# Surrogate-model predictions for possibly hypothetical materials (not simulated directly)

ML-r²SCAN gives a neutral Rb vacancy in Rb2NpGe3MoO10 in Cmcm (Rb-rich) an E$_{f}$ of 3.11 eV.
ML-r²SCAN gives a neutral C vacancy defect (VC) in Be5 C4 Sc2 in P6$_{3}$/mmc (C-rich growth conditions) an E$_{f}$ of 2.08 eV.
ML-r2SCAN+rVV10 gives a neutral Te vacancy in ScTeSe in Pnma (Te-rich) an E$_{f}$ of 0.27 eV.
ML-r²SCAN predicts that a neutral Mg vacancy defect (VMg) in magnesium pyroborate in P$\bar{1}$ (Mg-rich growth conditions) has an E$_{f}$ of 9.91 eV.
ML-r2SCAN+rVV10 predicts that a neutral Cr vacancy defect (VCr) in Cr8 Se3 in R$\bar{3}$m (Cr-rich growth conditions) has an E$_{f}$ of -0.08 eV.
ML-r2SCAN+rVV10 gives a neutral O vacancy in GeO in Pbcm (O-rich) an E$_{f}$ of 4.17 eV.
ML-r²SCAN predicts that a neutral Eu vacancy in EuTa4O6 in P4/mmm (Eu-rich) has an E$_{f}$ of 2.65 eV.
ML-r²SCAN predicts that a neutral Ir vacancy defect (VIr) in Be1 Ir1 Y1 in Pnma (Ir-rich growth conditions) has an E$_{f}$ of 2.83 eV.
ML-r²SCAN predicts that a neutral O vacancy defect (VO) in As1 Hg1 Li1 O4 in R3 (O-rich growth conditions) has an E$_{f}$ of 2.16 eV.
ML-r²SCAN predicts that a neutral Y vacancy in Y3Be2B4 in P-3m1 (Y-rich) has an E$_{f}$ of 3.08 eV.
ML-r2SCAN+U predicts that a neutral O vacancy defect (VO) in iron phosphate in P$\bar{1}$ (O-rich growth conditions) has an E$_{f}$ of 4.02 eV.
ML-r2SCAN+U gives a neutral O vacancy in Ca9O17 in P-1 (O-rich) an E$_{f}$ of 0.41 eV.
ML-r²SCAN predicts that a neutral Mg vacancy defect (VMg) in calcium magnesium silicide in Pnma (Mg-rich growth conditions) has an E$_{f}$ of 1.75 eV.
ML-r²SCAN gives a neutral Mo vacancy defect (VMo) in Ga12 Mo1 in Im$\bar{3}$ (Mo-rich growth conditions) an E$_{f}$ of 2.02 eV.
ML-HSE06+D3 gives a neutral Se vacancy in Li3Np3InCu3Se9S in Cmcm (Se-rich) an E$_{f}$ of 2.54 eV.
ML-r²SCAN predicts that a neutral Pd vacancy in Mg3Ti12Co2Ni4Pd15 in P4/mmm (Pd-rich) has an E$_{f}$ of 1.45 eV.
ML-r²SCAN predicts that a neutral O vacancy defect (VO) in indium niobate in C2/m (O-rich growth conditions) has an E$_{f}$ of 4.54 eV.
ML-r²SCAN predicts that a neutral B vacancy defect (VB) in B6 Ti5 in Cmmm (B-rich growth conditions) has an E$_{f}$ of 3.08 eV.
ML-r²SCAN gives a neutral Ca vacancy defect (VCa) in Ca1 O11 P4 in P6$_{3}$22 (Ca-rich growth conditions) an E$_{f}$ of 13.56 eV.
ML-r²SCAN gives a neutral Ge vacancy defect (VGe) in Ge3 Mg1 in Pm$\bar{3}$m (Ge-rich growth conditions) an E$_{f}$ of -0.15 eV.
ML-r²SCAN gives a neutral Ag vacancy defect (VAg) in Ag1 P1 Rb2 in P6$_{3}$/mmc (Ag-rich growth conditions) an E$_{f}$ of 0.79 eV.
ML-r²SCAN predicts that a neutral Se vacancy in Cd2(SeO4)(OH)2 in C2/c (Se-rich) has an E$_{f}$ of 6.44 eV.
ML-r²SCAN gives a neutral Mn vacancy in TiMn2Pt in P4/mmm (Mn-rich) an E$_{f}$ of 1.74 eV.
ML-r²SCAN gives a neutral Ca vacancy in Ca2Au3As in Fmmm (Ca-rich) an E$_{f}$ of 3.33 eV.